Surrogate-model predictions

* beta-Si3N4 [P63/m, no. 176], Ga_Si-Sn_Si associate: estimated HSE binding energy Eb (neutral defects, energy cost of separating the pair) 0.01 eV
* hafnon (HfSiO4), Al_Si-V_Si associate: estimated HSE binding energy Eb (Fermi level in the middle of the gap, energy cost of separating the pair) -1.19 eV
* Sc2O3 [Ia-3], F migration by the vacancy mechanism, bixbyite, on O's site, paired with a vacancy of O, charge +1: ML-estimated HSE migration barrier 2.35 eV
* ferroelectric orthorhombic HfO2, Si_Hf-Si_O associate: estimated HSE binding energy Eb (Si_Hf (q = 0) + Si_O (q = 0) → (Si_Hf-Si_O) (q = 0), energy cost of separating the pair) 2.41 eV
* Cu2O (copper oxide) [Pn-3m, no. 224], N_O-Zr_Cu associate: surrogate HSE binding energy Eb (Fermi level at the valence band maximum, energy cost of separating the pair) 0.41 eV
* wurtzite ZnO [P63mc], Cu on Zn's site next to Ge on Zn's site: surrogate HSE binding energy Eb (Cu_Zn (q = 0) + Ge_Zn (q = +2) → (Cu_Zn-Ge_Zn) (q = +2), energy cost of separating the pair) 0.2 eV
* ZrSiO4 [I41/amd], Fe on Si's site next to Sn on Zr's site: ML-HSE (remark: shallow levels aren't counted) trap level Et − Ev (+/0) 1.02 eV
* cubic diamond (C), Na_C-Te_C associate: ML-predicted HSE binding energy Eb (Na_C (q = -1) + Te_C (q = +2) → (Na_C-Te_C) (q = +1), energy cost of separating the pair) 6.4 eV
* GaN (gallium nitride), Be_i-N_i associate: ML-predicted HSE (remark: shallow levels aren't counted) trap level Et − Ev (3+/2+) 0.14 eV
* ZrO2 (zirconium oxide) [P42/nmc, no. 137], vanadium hopping between interstitial positions, tetragonal, +2 charge state: ML-estimated r²SCAN migration barrier 2.29 eV
* theta-Al2O3, La_Al-Zr_Al associate: surrogate HSE binding energy Eb (Fermi level in the middle of the gap, energy cost of separating the pair) 0.22 eV
* ceria (CeO2), In_Ce-Na_i associate: ML-estimated HSE binding energy Eb (neutral defects, energy cost of separating the pair) 3.47 eV
* alpha-quartz SiO2 [P3221, no. 154], P_O-V_Si associate: estimated HSE binding energy Eb (neutral defects, energy cost of separating the pair) 7.64 eV
* cubic In2O3, Be_In-Ga_In associate: ML-predicted HSE (remark: shallow levels aren't counted) trap level Et − Ev (+/0) 0.96 eV
* zinc-blende GaAs [F-43m], B on Ga's site next to P on As's site: ML-estimated HSE binding energy Eb (B_Ga (q = 0) + P_As (q = 0) → (B_Ga-P_As) (q = 0), energy cost of separating the pair) -0.12 eV
* GaSb (gallium antimonide), V_Sb-Cu_i associate: surrogate HSE binding energy Eb (V_Sb (q = +1) + Cu_i (q = +1) → (V_Sb-Cu_i) (q = +2), energy cost of separating the pair) 0.62 eV